According to ML-r2SCAN, monoclinic Sr2Ag2PtNi6 [C2/m] has a plasma frequency ω_p of 2.95 eV.
At the ML-r2SCAN level, triclinic Zr3TaCd3GaPd [P-1] shows a plasma frequency ω_p of 2.71 eV.
According to ML-r2SCAN, monoclinic Sr2Ag3In [Cm] has an intraband plasma energy at the r2SCAN level of 3.40 eV.
At the ML-r2SCAN level, Sc2AsS [Pnma] shows a plasma frequency ω_p of 2.59 eV.
According to ML-r2SCAN, Sc3AuGa3 [Imm2] has a plasma frequency ω_p of 3.23 eV.
At the ML-r2SCAN level, monoclinic Ca2HfRuO6 [P21/c] shows a plasma frequency ω_p of 1.27 eV.
At the ML-r2SCAN level, monoclinic SrAu4Bi [C2/m] shows a plasma frequency ω_p of 4.16 eV.
According to ML-r2SCAN, cubic LuRh3B [Pm-3m] has a plasma frequency ω_p of 3.60 eV.
According to ML-r²SCAN+rVV10, orthorhombic BaNiBi3 [Pmn21] has a plasma frequency ω_p of 3.25 eV.
According to ML-r2SCAN, AgRuIrSi2 [I-4m2] has a plasma frequency ω_p of 4.64 eV.
According to ML-r2SCAN, tetragonal ordered ScAs0.5P0.5 [P4/mmm] has a plasma frequency ω_p of 2.57 eV.
According to ML-r2SCAN, Zr2Ti3Zn5Ag2Pd9 [Cc] has a plasma frequency ω_p of 2.45 eV.